orthorhombic RbBr (rubidium bromide) (Cmcm) by ML-r2SCAN+rVV10 → phonon contribution to the Helmholtz free energy (T = 1000 K) -600 meV atom⁻¹